# Estimates from a network trained on simulations for real and hypothetical materials (not first-principles results)

Calculations on potassium cesium indium antimonide (K2CsInSb2) (Ibam, no. 72) with ML-DFT-HSE06 yield an ε∞ of 6.75.
Calculations on monoclinic Al2O3(100) covered by Pd(100) with ML-r2SCAN+rVV10 (remark: this method failed a lab check) yield a separation work of 0.93 J/m2.
With ML-r2SCAN+rVV10, we obtain for a-SnO2–WO3–Ga2O3–ZrO2 (68.5 mol% SnO2, 19.6 mol% WO3, 8.7 mol% Ga2O3, 3.3 mol% ZrO2) (remark: a learned potential made the glass) an energy of formation of -1.92 eV per atom.
With ML-DFT-r2SCAN, we obtain for the (21-30) face of sodium platinum nitride (Na2PtN2) (P-3m1, no. 164) (from the bulk band edges) a VBM depth below vacuum of 3.06 eV.
Calculations on CuGa2Si2N5 (Cmc21, no. 36) with ML-DFT-r2SCAN yield an estimated Eg of 1.50 eV.
Calculations on Li2PaSbO6 (R-3) with ML-r2SCANh yield an ε∞ of 3.81.
With ML-r2SCAN with hybrid band edges, we obtain for the a-Sm0.6Zr0.4O1.7/Si heterojunction (remark: a learned potential made the glass; this method failed a lab check; 4f levels left out) a conduction band step from Si to Sm0.6Zr0.4O1.7 of 1.57 eV.
Calculations on the 6H-SiC(0001)/Hf5Si3 interface with ML-DFT-r2SCAN yield a specific interface energy γi of 1.80 J/m2.
Calculations on the diamond(111)/Nb3Pb interface with ML-DFT-r2SCAN yield a specific interface energy γi of 3.06 J/m2.
With ML-vdW-DF-cx, we obtain for VRhAu4 (Pmmn) an estimated Eg of 0.00 eV.
With ML-r2SCAN+rVV10 with HSE06 band edges, we obtain for an Ag(100)/CdGeAs2(100) stack (remark: this method failed a lab check) an electron injection barrier of 0.16 eV.
With ML-DFT-r2SCAN, we obtain for amorphous Ga53Y47 oxide (remark: a learned potential made the glass) an estimated band gap including tail states of 3.68 eV.
With ML-DFT-r2SCAN, we obtain for a-SiO2–La2O3–Ta2O5 (87.6 mol% SiO2, 6.7 mol% La2O3, 5.6 mol% Ta2O5) (remark: a learned potential made the glass) an estimated band gap including tail states of 4.27 eV.
Calculations on antisite Ag on the Tb sublattice in terbium praseodymium silver sulfide (TbPrAg2S4) (Cmm2, no. 35) with ML-r2SCAN with HSE06 band edges (remark: further charges may be stable; 4f levels left out) yield a (-/0) thermodynamic transition level above the valence band edge of 0.12 eV.
With ML-DFT-r2SCAN, we obtain for Sr4Ca2Se5S (P-62m, no. 189) a r2SCAN-BTE orientationally averaged lattice thermal conductivity at 300 K in the isotopically pure limit of 4.5 W/m-K.
Calculations on GaBS2 (P63mc) with ML-r2SCAN+rVV10 yield a CBM effective mass of 0.53 m0.
Calculations on Na4Pd4BrO24F3 (Pca21, no. 29) with ML-DFT-r2SCAN yield an effective hole mass of 18.8 m0.
With ML-r2SCAN+rVV10, we obtain for Rb3(CO3)2 (P-1, no. 2) an effective hole mass of 13.3 m0.
Calculations on Dy2GeO5 (Pnma, no. 62) with ML-DFT-HSE06 yield an ε∞ of 3.63.
With ML-r2SCAN+rVV10, we obtain for BiSbSe3 (P21/m, no. 11) (temperature: 300) a r2SCAN-BTE orientationally averaged lattice thermal conductivity at 300 K in the isotopically pure limit of 1.26 W/m-K.
Calculations on a neutral Mn-site vacancy in scandium titanium manganese silicide (Sc3Ti21Mn8Si40) (I212121, no. 24) (Mn-rich chemical potentials) with ML-DFT-r2SCAN yield a ΔEf of 1.21 eV.
With ML-DFT-r2SCAN, we obtain for a-Nb2O5–BaO–GeO2 (44.9 mol% Nb2O5, 33.3 mol% BaO, 21.7 mol% GeO2) (remark: a learned potential made the glass) a total dielectric constant (electronic + ionic) of 17.0.
Calculations on Ba2ScSbO6 (Fm-3m, no. 225) with ML-r2SCAN+rVV10 yield an effective hole mass of 2.03 m0.
Calculations on the (111) face of manganese cobalt boride (MnCo10B3) (Fm-3m, no. 225) with ML-DFT-r2SCAN yield a DFT-r2SCAN CO adsorption energy of -2.09 eV.